Estimated by a model fitted to DFT

| Formula | Space group | System | Functional | Migration barrier [eV] |
|---|---|---|---|---|
| ZrO2 | P21/c | Zn migration by the vacancy mechanism, monoclinic, on Zr's site, paired with a vacancy of Zr, charge -6 | ML-r²SCAN | 2.1 |
| diamond-cubic Si | - | diffusion of the Ca_Si-V_Si complex, 4- charge state | surrogate r²SCAN | 2.58 |